Machine-learning estimates for known or invented materials (not simulated directly)

| Compound | Space group | Case | Method | Remark | Result |
|---|---|---|---|---|---|
| AgGaSnO2 | Pca21 | (010) surface | ML-r2SCAN+rVV10 | - | work function 4.3 eV |
| cubic antiperovskite Sr3BiN | - | substitutional Y impurity at the Sr site | ML-r2SCAN+rVV10 with HSE06 band edges | further charges may be stable | transition level above valence band (+1/0) 0.9 eV |
| Cs1 Ga3 La3 Te9 Y1 Zn1 | P21/c | - | ML-r2SCAN meta-GGA | - | mean electron effective mass 0.7 m_e |
| Al2 C2 La1 Nb3 | Cm | - | ML-r2SCAN meta-GGA | - | formation energy -0.5 eV/atom |
| interface between Pt3Tl and amorphous HfO2 | - | - | ML-r2SCAN meta-GGA | a learned potential made the glass | unrelaxed work of separation 0.8 J/m² |
| Zn0.5625Cd0.4375Se/Hg0.5Zn0.3125Cd0.0625Mg0.125S, (001) orientation, at the in-plane lattice constant of ZnSe | - | - | ML-HSE06 + spin-orbit coupling | this method failed a lab check | electron barrier from the first layer into the second -0.6 eV |
| Cl3 F1 Na10 O3 | Immm | - | ML-r2SCAN meta-GGA | - | mean electron effective mass 0.4 m_e |
| Hf6 Na2 P3 Te6 | P-31m | - | ML-r2SCAN+rVV10 | - | shear modulus 32 GPa |
| Ru2B3 on Si(110), with segregated Ca | - | - | ML-r2SCAN meta-GGA | - | interface energy 0.5 J/m² |
| ordered Sn0.875Ge0.125O2 | Immm | substitutional Pm impurity at the Sn site | ML-DD-RSH-CAM | further charges may be stable; 4f levels left out | transition level above valence band (+1/0) 0.8 eV |
| NbC(100)/BAs(110) stack | - | - | ML-r2SCAN+rVV10 with HSE06 band edges | this method failed a lab check | electron barrier 1.4 eV |
| Ba3 O1 Sn1 | R-3m | (11-20)-oriented surface | ML-r2SCAN meta-GGA | - | surface energy 0.5 J/m2 |
| Ba2 C3 Se6 Zr7 | P-31m | - | ML-DFT (PBEsol) | - | shear modulus 61 GPa |
| Ca1 O3 Pt1 | C2/c | (010)-oriented surface | ML-r2SCAN meta-GGA | - | ionization energy 4.8 eV |
| RbV(SO4)2 | P-3 | (0001) surface, from the bulk band edges | ML-HSE06 hybrid DFT | - | ionization energy 5.4 eV |
| Ag2 Ge1 S4 Sr1 | P1 | Ag antisite on the Ge site | ML-HSE06 hybrid DFT | further charges may be stable | transition level above valence band (+1/0) 0.0 eV |
| Ba1 C4 Mg3 O12 | R32 | substitutional K impurity at the Ba site, in the growth that favours it most | ML-r2SCAN with HSE06 band edges | further charges may be stable | formation energy with Fermi level in mid gap -1.4 eV |
| H2 Mo1 N3 O1 Re1 | Pm | - | ML-r2SCAN+rVV10 | - | shear modulus 75 GPa |
| glassy Ga0.06Ge0.17P0.07Se0.7 | - | - | ML-r2SCAN+rVV10 | a learned potential made the glass | formation energy -0.2 eV/atom |
| P4 Si3 | P-43m | at 300 K | ML-r2SCAN meta-GGA | - | isotopically pure lattice thermal conductivity 38 W/(m K) |
| Mg1 N2 Ti1 | P63/mmc | - | ML-r2SCAN meta-GGA | - | bulk modulus 209 GPa |
| YCoAs2 | P4/nmm | (102) surface | ML-RPBE | - | adsorption energy of CH3 by RPBE 0.6 eV |
| glassy Zr0.59Hf0.35La0.06O1.97 | - | - | ML-r2SCAN+rVV10 | a learned potential made the glass | density 6.9 g/cm³ |
| Ga2 Ge1 S1 | I-42d | (110)-oriented surface | ML-r2SCAN meta-GGA | - | ionization energy 5.2 eV |